Q: What does ML-DFT (r2SCAN) give for Sr2TiAgPO9 in I-42d (at 300 K)?
A: The lattice thermal diffusivity is 0.63 mm²/s.

Task: estimate the ML-DFT (r2SCAN) result for CaPtF6 in R-3 (at 300 K).
Answer: lattice thermal diffusivity 0.76 mm²/s

Task: estimate the ML-r2SCAN+U result for BaGa2O4 in P63 (at 300 K).
Answer: lattice thermal diffusivity 0.46 mm²/s

Task: estimate the ML-r2SCAN+rVV10 result for SbCuSe2 in Pnma (at 300 K).
Answer: lattice thermal diffusivity 0.95 mm²/s